| formula | symmetry | system | method | thermal-conductivity-weighted median phonon group velocity [km/s] |
|---|---|---|---|---|
| PbCaO3 | I4/m | at 300 K | ML-DFT-r2SCAN | 2.4 |